Estimated by a model fitted to DFT

diamond-cubic carbon, diffusion of carbon-site tellurium via carbon vacancies, q=-2 by ML-predicted DFT-HSE06 => migration barrier 9.96 eV
m-hafnium dioxide, Li_i-N_i by ML-DFT-HSE06 (remark: shallow levels aren't counted) => (+2/0) charge transition level above the VBM 2.24 eV